Ca₃Ta₂S₈ (C2/c) / ML-DFT (r2SCAN) / electronic dielectric constant 6.12
Nb₃Pt₄W₃O₁₈ (Immm), Nb/W site exchange, charge: 0 / ML-DFT (r2SCAN) / site-exchange energy for two neighboring atoms -0.11 eV